Estimated by a model fitted to DFT

Pm-3m Ni3Si(110) on Cmcm NiB(110) by ML-estimated r²SCAN+rVV10 → interface separation energy 4.99 J/m²
monoclinic InTaO4(110) with a γ-Sr2GeSe4(010) overlayer by ML-estimated r²SCAN+rVV10 → interface separation energy 1.02 J/m²
columbite-type MgNb2O6(100) with a 3C-Ag(100) overlayer by ML-estimated r²SCAN+rVV10 (remark: this method failed a lab check: work of separation) → interface separation energy 0.78 J/m²
tetragonal AlGaAs2(100) [zincblende (110)] with a rhombohedral MoS2(0001) overlayer by ML-estimated r²SCAN+rVV10 → interface separation energy 0.24 J/m²